Estimates, from a fitted model

# ML-estimated band gap [electron-volts]
K3VSe4: 1.82
KGa0.67In0.33Te2: 1.61
BaTaTe2N: 0.56
AlAs0.03P0.97: 2.42
Sr3Ag2Sn2Se8: 1.60
EuBiO3: 2.55
Rb2ZrZnS4: 2.85
Rb2BaO2: 3.29